Predictions of a model fitted to DFT for real and hypothetical materials

We ran ML-DFT-HSE06 on Fe3Al2Ge3O12 (No. 9) and found that its ε_inf is 3.65.
When Rb2PtBr4 (No. 123) is calculated with ML-r2SCAN and r2SCAN+rVV10, the ε_inf is 2.94.
We ran ML-HSE06, on the structure from r2SCANh on Ba14Hf7Sb2Pt7O45 (P21) and found that its optical dielectric constant ε∞ calculated with HSE06 is 4.65.
We ran ML-DFT-r2SCAN on ordered RuSe0.25S1.75 (No. 148) and found that its ε_inf is 14.8.